MgGa2Se2S2 (R-3m, no. 166), N_Mg center by ML-HSE06 (remark: further charges may be stable) → (0/+1) thermodynamic transition level above the valence band edge 1.28 eV
Ga7AlAs8 (F-43m, no. 216), As_Al center by ML-DD-RSH-CAM (remark: further charges may be stable) → (0/+1) thermodynamic transition level above the valence band edge 1.02 eV
CdZnGaAsS2 (P3m1, no. 156), Cd_As center by ML-HSE06 (remark: further charges may be stable) → (0/+1) thermodynamic transition level above the valence band edge 1.03 eV
C2ON2 (I4/mmm, no. 139), Va_N center by ML-HSE06 (remark: further charges may be stable) → (0/+1) thermodynamic transition level above the valence band edge 1.65 eV
AgNbO(SeO3)2 (Cmcm, no. 63), Ag_Nb center by ML-r²SCAN with HSE06 band edges (remark: further charges may be stable) → (0/+1) thermodynamic transition level above the valence band edge 0.41 eV
SrCaLu2TiO8 (P1, no. 1), Ti_Lu center by ML-DD-RSH-CAM (remark: further charges may be stable) → (0/+1) thermodynamic transition level above the valence band edge 3.98 eV
IrP2 (P21/c, no. 14), C_P center by ML-r²SCAN with HSE06 band edges (remark: further charges may be stable) → (0/+1) thermodynamic transition level above the valence band edge 0.19 eV
KBeAsO4 (Pna21, no. 33), Cl_O center by ML-DD-RSH-CAM (remark: further charges may be stable) → (0/+1) thermodynamic transition level above the valence band edge 5.61 eV
O-form P2O5, N_O center by ML-HSE06 (remark: further charges may be stable) → (0/+1) thermodynamic transition level above the valence band edge 0.70 eV
K3Al2Te3 (P21/m, no. 11), K_i center by ML-HSE06 (remark: further charges may be stable) → (0/+1) thermodynamic transition level above the valence band edge 1.66 eV
Al2O3 (R-3c, no. 167), La_Al center by ML-r²SCAN with HSE06 band edges (remark: further charges may be stable) → (0/+1) thermodynamic transition level above the valence band edge 1.15 eV
AcCl3 (P63/m, no. 176), Li_i center by ML-r²SCAN+rVV10 with HSE06 band edges (remark: further charges may be stable) → (0/+1) thermodynamic transition level above the valence band edge 5.96 eV
CsNdS2 (R-3m), S vacancy by ML-HSE06 (remark: further charges may be stable; 4f levels left out) → (0/+1) thermodynamic transition level above the valence band edge 2.90 eV
Ge2SP2 (Cmc21, no. 36), Va_Ge center by ML-r²SCAN with HSE06 band edges (remark: further charges may be stable) → (0/+1) thermodynamic transition level above the valence band edge 0.20 eV
WMoS4 (P-6m2), Cl on S's site by ML-r²SCAN+rVV10 with HSE06 band edges (remark: further charges may be stable) → (0/+1) thermodynamic transition level above the valence band edge 0.86 eV
GeSe2 (Fdd2, no. 43), F_Se center by ML-DD-RSH-CAM (remark: further charges may be stable) → (0/+1) thermodynamic transition level above the valence band edge 1.67 eV